Estimated by a model fitted to DFT

* CuAu-I ordered InGaAs2, carbon-on-indium substitution adjacent to a tantalum-on-indium substitution, an ordered alloy: ML-HSE complex binding energy (neutral pair from neutral constituents, positive if bound) 0.23 eV